crystal & symmetry & case & theory & remark & result \\
\hline
triclinic VULiO$_{6}$ & P$\bar{1}$ & neutral vacant vanadium site, V-rich & ML-DFT-r2SCAN & - & defect formation enthalpy ΔH$_{f}$ 12.16 eV \\
orthorhombic CoWZr(301) slab & Imma & - & ML-DFT-r2SCAN & - & specific surface energy 2.70 J m-2 \\
HfSi deposited on β-Ga$_{2}$O$_{3}$(001) & - & - & ML-r2SCAN with HSE06 band edges & this method failed a lab check & n-SBH -0.04 eV \\
monoclinic V$_{5}$Te$_{8}$(11$\bar{1}$) slab & C2/m & - & ML-RPBE & - & ΔE_CH$_{3}$* (RPBE) 1.01 eV \\
orthorhombic Sc$_{2}$Sr$_{2}$O$_{5}$ & Pbam & strontium–scandium anti-site defect pair, charge: 0 & ML-r2SCAN+U & - & formation energy of a pair of neighbouring anti-site defects 2.28 eV \\
amorphous Ti50Al25As25 oxide & - & - & an ML model of a learned potential & - & density 3.81 g cm⁻³ \\
YRh$_{2}$ deposited on ZnO(10$\bar{1}$0) & - & - & ML-DFT-r2SCAN & - & γ$_{int}$ -1.49 J m-2 \\
Mg(0001)/anatase-type TiO$_{2}$(001) stack & - & - & ML-r2SCAN+rVV10 with HSE06 band edges & - & n-SBH -0.06 eV \\
monoclinic Th$_{2}$NaK$_{3}$O$_{6}$ & C2/c & - & ML-r2SCAN+U & - & predicted electronic band gap 4.28 eV \\
melt-quenched amorphous Ge–Sb–Te (10 at.% Ge, 6 at.% Sb and 84 at.% Te) & - & - & an ML model of a learned potential & - & density 5.69 g cm⁻³ \\
orthorhombic BaCs$_{2}$Te$_{2}$ & Ibam & Sr substitutional on Cs, growth conditions most conducive to defect formation & ML-r2SCAN with HSE06 band edges & further charges may be stable & formation energy for E$_{F}$ in the middle of the band gap 0.08 eV \\
Zn$_{0.875}$Mg$_{0.125}$Se–In$_{0.125}$Al$_{0.875}$As heterointerface, pseudomorphic on GaAs$_{0.5}$P$_{0.5}$(001) & - & - & ML-HSE06 + spin-orbit coupling & this method failed a lab check & hole barrier from Zn$_{0.875}$Mg$_{0.125}$Se into In$_{0.125}$Al$_{0.875}$As -0.68 eV \\
Ba4PtCu3 & Amm2 & (010) surface & ML-DFT-r2SCAN & - & specific surface energy 0.32 J m-2 \\
melt-quenched amorphous BiSiLaON (18.6 at.% Bi, 17 at.% Si, 5.8 at.% La, 34.6 at.% O and 24 at.% N) & - & - & ML-DFT-r2SCAN & a learned potential made the glass & static relative permittivity 19.2 \\
trigonal V$_{2}$Te$_{2}$AsSeI(11$\bar{2}$0) slab & P3m1 & - & ML-r2SCAN+rVV10 & - & ionisation energy 5.10 eV \\
PdSn deposited on 6H-SiC(0001) & - & - & ML-DFT-r2SCAN & - & γ$_{int}$ 1.67 J m-2 \\